Estimates for ideal, clean interfaces

surrogate r²SCAN+rVV10 run on Ru(0001) [P63/mmc]/Zr(0001) [P63/mmc] finished: ideal work of separation (W_sep) = 5.2 J/m2
surrogate r²SCAN+rVV10 run on BiPO4(0001) [P3121]/Si(111) [Fd-3m] finished: ideal work of separation (W_sep) = 1.9 J/m2
surrogate r²SCAN+rVV10 run on Pm-3m VIr3(110) on I4/mmm RbAgO(110) (remark: this method failed a lab check: work of separation) finished: ideal work of separation (W_sep) = 1.6 J/m2
surrogate r²SCAN+rVV10 run on YPt2(110) [Fd-3m]/SiGe(110) [F-43m] (remark: this method failed a lab check: work of separation) finished: ideal work of separation (W_sep) = 2.7 J/m2
surrogate r²SCAN+rVV10 run on BaH2(100) [Pnma]/AlAs(100) [F-43m] finished: ideal work of separation (W_sep) = 1.5 J/m2
surrogate r²SCAN+rVV10 run on Cu2O(110) [Pn-3m]/KZnF3(100) [Pm-3m] finished: ideal work of separation (W_sep) = 1.1 J/m2
surrogate r²SCAN+rVV10 run on Nb(100) [Im-3m]/Sn(101) [I41/amd] finished: ideal work of separation (W_sep) = 3.2 J/m2
surrogate r²SCAN+rVV10 run on Ni3S2(10-11) [R32]/ZrSi(010) [Cmcm] finished: ideal work of separation (W_sep) = 1.9 J/m2
surrogate r²SCAN+rVV10 run on Fm-3m Co(111) on C2/m Ga2O3(100) (remark: this method failed a lab check: work of separation) finished: ideal work of separation (W_sep) = 1 J/m2
surrogate r²SCAN+rVV10 run on Ir(111) [Fm-3m]/HfTe2(0001) [P-3m1] finished: ideal work of separation (W_sep) = 1.2 J/m2
surrogate r²SCAN+rVV10 run on Ag(100) [Fm-3m]/Sn(101) [I41/amd] finished: ideal work of separation (W_sep) = 1.6 J/m2
surrogate r²SCAN+rVV10 run on Cu2MgSiS4(010) [Pmn21]/BaO(100) [Fm-3m] finished: ideal work of separation (W_sep) = 0.4 J/m2